Rough figures, taken from calculations and perturbed at random

{"formula": "4H-silicon carbide", "case": "B-Cl pair (BSi–ClC)", "xc": "approximate HSE06 hybrid DFT", "complex binding energy for (B_Si–Cl_C)^• from B_Si′ + Cl_C^•• (energy cost of separating the pair) [eV]": 2.15}
{"formula": "InGaZnO4", "sg": "P2/m", "case": "Mg on Zn's site next to W on In's site, an ordered alloy", "xc": "approximate HSE06 hybrid DFT", "remark": "Mg_Zn–W_In(+3) may not be converged; W_In(+3) may not be converged", "complex binding energy for (Mg_Zn–W_In)^••• from Mg_Zn^× + W_In^••• (energy cost of separating the pair) [eV]": -0.04}
{"formula": "diamond cubic Si", "sg": "Fd-3m", "case": "C on Si's site next to In on Si's site", "xc": "approximate HSE06 hybrid DFT", "complex binding energy for (C_Si–In_Si)^× from C_Si^× + In_Si^× (energy cost of separating the pair) [eV]": 0.53}
{"formula": "alpha-Al2O3", "sg": "R-3c", "case": "Ge on Al's site next to N on O's site", "xc": "approximate HSE06 hybrid DFT", "complex binding energy for neutral pair from neutral constituents (energy cost of separating the pair) [eV]": 3.76}
{"formula": "monoclinic hafnium oxide", "case": "Ba-C pair (BaHf–CO)", "xc": "approximate HSE06 hybrid DFT", "remark": "the host may rearrange around Ba_Hf(0)", "complex binding energy for neutral pair from neutral constituents (energy cost of separating the pair) [eV]": 4.77}
{"formula": "zinc-blende GaAs", "sg": "F-43m", "case": "Si on As's site next to a vacancy of As", "xc": "approximate HSE06 hybrid DFT", "remark": "v_As can rearrange into a lower defect", "complex binding energy for (Si_As–V_As)^× from Si_As′ + V_As^• (energy cost of separating the pair) [eV]": 0.5}
{"formula": "wurtzite gallium nitride", "case": "S-Si pair (SN–SiGa)", "xc": "approximate HSE06 hybrid DFT", "complex binding energy for (S_N–Si_Ga)^•• from S_N^• + Si_Ga^• (energy cost of separating the pair) [eV]": -0.89}
{"formula": "zinc-blende indium phosphide", "case": "C-P pair (CP–PIn)", "xc": "approximate HSE06 hybrid DFT", "complex binding energy for (C_P–P_In)^• from C_P′ + P_In^•• (energy cost of separating the pair) [eV]": 0.8}
{"formula": "rutile GeO2", "sg": "P42/mnm", "case": "vacancy of Ge next to interstitial H", "xc": "approximate HSE06 hybrid DFT", "remark": "v_Ge–H_i can rearrange into a lower defect; v_Ge(-4) may not be converged; v_Ge can rearrange into a lower defect", "complex binding energy for (V_Ge–H_i)′′′ from V_Ge′′′′ + H_i^• (energy cost of separating the pair) [eV]": 3.4}
{"formula": "rutile titanium dioxide", "sg": "P4_2/mnm, #136", "case": "F-F pair (FO–FO)", "xc": "approximate HSE06 hybrid DFT", "remark": "sensitive to the host's soft mode", "complex binding energy for Fermi level at the host's own trapped electron's level (energy cost of separating the pair) [eV]": 0.14}
{"formula": "zinc-blende SiGe", "sg": "F-43m", "case": "C on Si's site next to Sb on Si's site, an ordered alloy", "xc": "approximate HSE06 hybrid DFT", "remark": "C_Si–Sb_Si(+1) can rearrange into a lower defect; C_Si(0) can rearrange into a lower defect", "complex binding energy for neutral pair from neutral constituents (energy cost of separating the pair) [eV]": 0.01}
{"formula": "HZO", "sg": "Pc, #7", "case": "C-Y pair (CO–YHf), atomically ordered alloy", "xc": "approximate HSE06 hybrid DFT", "complex binding energy for EF at the CBM (energy cost of separating the pair) [eV]": -0.71}
{"formula": "tetragonal strontium titanate", "sg": "I4/mcm, #140", "case": "F-vacancy pair (FO–VTi)", "xc": "approximate HSE06 hybrid DFT", "remark": "sensitive to the host's soft mode; the perfect host can distort, which the reference lacks; the host may rearrange around F_O–v_Ti(0); F_O–v_Ti can rearrange into a lower defect; the host may rearrange around v_Ti(0); v_Ti can rearrange into a lower defect", "complex binding energy for neutral pair from neutral constituents (energy cost of separating the pair) [eV]": 1.68}
{"formula": "quartz (silica)", "sg": "P3_221, #154", "case": "Ge-Ge pair (GeSi–GeSi)", "xc": "approximate HSE06 hybrid DFT", "remark": "Ge_Si–Ge_Si(-2) has rearranged away from the named sites; some electrons of Ge_Si–Ge_Si(-2) may be the host's own; the host may rearrange around Ge_Si–Ge_Si(-2)", "complex binding energy for (Ge_Si–Ge_Si)′′ from Ge_Si′ + Ge_Si′ (energy cost of separating the pair) [eV]": 0.72}
{"formula": "zinc-blende ZnS", "sg": "F-43m, #216", "case": "vacancy-vacancy pair (VS–VS)", "xc": "approximate HSE06 hybrid DFT", "complex binding energy for neutral pair from neutral constituents (energy cost of separating the pair) [eV]": 0.66}
{"formula": "rock-salt magnesium oxide", "case": "Li-Na pair (LiMg–NaMg)", "xc": "approximate HSE06 hybrid DFT", "complex binding energy for (Li_Mg–Na_Mg)^× from Li_Mg^× + Na_Mg^× (energy cost of separating the pair) [eV]": 0.52}
{"formula": "zircon-type hafnium silicate", "case": "Y-Y pair (YHf–YHf)", "xc": "approximate HSE06 hybrid DFT", "complex binding energy for (Y_Hf–Y_Hf)′ from Y_Hf′ + Y_Hf^× (energy cost of separating the pair) [eV]": 0.16}
{"formula": "monoclinic zirconia", "case": "La-Y pair (LaZr–YZr)", "xc": "approximate HSE06 hybrid DFT", "remark": "the host may rearrange around La_Zr–Y_Zr(+2); the host may rearrange around La_Zr(+1); the host may rearrange around Y_Zr(+1)", "complex binding energy for (La_Zr–Y_Zr)^•• from La_Zr^• + Y_Zr^• (energy cost of separating the pair) [eV]": 0.89}
{"formula": "hexagonal boron nitride", "case": "Mg-N pair (MgB–NB)", "xc": "approximate HSE06 hybrid DFT", "remark": "N_B(+2) may not be converged", "complex binding energy for EF at the VBM (energy cost of separating the pair) [eV]": 1.28}
{"formula": "beta-gallium oxide", "case": "Al-Si pair (AlGa–SiGa)", "xc": "approximate HSE06 hybrid DFT", "complex binding energy for (Al_Ga–Si_Ga)^• from Al_Ga^× + Si_Ga^• (energy cost of separating the pair) [eV]": 0.28}
{"formula": "rhombohedral lanthanum aluminate", "sg": "R-3c, #167", "case": "Sr-Sr pair (SrLa–SrLa)", "xc": "approximate HSE06 hybrid DFT", "complex binding energy for (Sr_La–Sr_La)^× from Sr_La^× + Sr_La^× (energy cost of separating the pair) [eV]": 0.61}